ML estimates for known or invented materials (not calculations)

[ML-r²SCAN] trigonal Ti₂Rh₃Sn [P3̄m1], (011̄2)-oriented surface: surface energy = 1.50 J/m2